Estimates for ideal, clean interfaces

ML-r²SCAN+rVV10 gives IrF₃(10-11) on PtS(110) a work of separation per unit area of 1.49 J m-2.